Estimates only: a machine-learned model predicted what each named method would give, and no value below is a calculation or measurement. Some random noise has been added.

The predicted trapping energy (energy released when the neutral cluster binds one more neutral interstitial) for interstitial B added to the Bi4V complex in diamond cubic Si (Fd-3m), using estimated DFT-HSE06, is 2.3 eV.
Note on Ga replacing Ge complexed with a C interstitial defect in zinc-blende SiGe (ordered arrangement of the alloy atoms): E_b (neutral defects, positive = bound) with estimated DFT-HSE06 is 1.3 eV.
Estimated DFT-HSE06 predicts the interstitial-to-cluster binding energy for an interstitial Sc atom attached to a complex of one vacancy and one Mg on adjoining lattice sites in diamond cubic elemental silicon (remark: all defects neutral) to be 3.4 eV.
Estimated DFT-HSE06 | the defect in diamond cubic Si (Fd3̄m, #227) made by adding Ni at an interstitial site to a single In3V defect (remark: all defects neutral) | binding energy of the added interstitial | about 1.6 eV
For the stepwise interstitial binding energy of the vacancy-dopant cluster S4V in diamond-cubic Ge (Fd3̄m) after capturing interstitial Zr (remark: all defects neutral), estimated DFT-HSE06 yields 2.9 eV.
Q: What is the estimated DFT-HSE06 Eb (energy cost of separating the pair) for neutral pair from neutral constituents for a palladium–phosphorus defect pair (Pdᵢ–P_Ge) in zinc-blende SiGe (atomically ordered alloy)? A: about 0.7 eV.
Applied to the calcium-lanthanum pair (Ca_Ge–La_Ge) in zinc-blende SiGe (an ordered alloy), estimated DFT-HSE06 gives the association energy (positive means attraction) for neutral pair from neutral constituents as about 1.9 eV.
The short answer is that the estimated DFT-HSE06 binding energy (positive means attraction) for neutral pair from neutral constituents for a H–Cu defect pair (H(Si)–Cuᵢ) in Si is 3.0 eV.
Property: binding energy (positive if they attract) (between neutral defects); system: the iron-hydrogen pair (Fe_Si–H_i) in zinc blende SiGe (an ordered alloy); estimated DFT-HSE06 value: 2.1 eV.
The interstitial binding energy (relative to the existing neutral cluster and a distant neutral interstitial, positive if bound) obtained with estimated DFT-HSE06 for diamond cubic Si containing the Cu interstitial attached to a dopant-vacancy complex of composition C2V is about 3.81 eV.
We report the estimated DFT-HSE06 binding energy E$_{b}$ (energy cost of separating the pair) for neutral defects for antimony on a lattice site adjacent to zirconium at an interstitial site in Ge as about 0.5 eV.
For the Fe–B complex (Fe_Ge–B_Ge) in Ge, estimated DFT-HSE06 gives the E_bind (energy released on pairing) for neutral pair from neutral constituents as 0.1 eV.
In estimated DFT-HSE06, the binding energy of the complex (neutral defects, energy released on pairing) associated with La on Si's site next to interstitial Co in zinc-blende SiGe (F-43m, an ordered alloy) is 1.7 eV.
The estimated DFT-HSE06 binding energy Eb (positive = bound) for neutral pair from neutral constituents for the hydrogen–oxygen complex (H_Si–Oᵢ) in zinc-blende SiGe (#216, modeled as an ordered alloy) is 1.6 eV.
What does estimated DFT-HSE06 give for the E$_{bind}$ (neutral pair from neutral constituents, positive means attraction) of the O–Al complex (O$_{\mathrm{Si}}$–Al$_{\mathrm{Si}}$) in Si? 1.6 eV.
In estimated DFT-HSE06, the pair binding energy (positive = bound) for neutral pair from neutral constituents associated with the complex formed by interstitial oxygen and a calcium substitutional in Ge is 1.4 eV.
The estimated DFT-HSE06 pair binding energy (neutral defects, positive = bound) for the complex formed by a substitutional Cr impurity and a substitutional Ta impurity in Ge is about 1.76 eV.
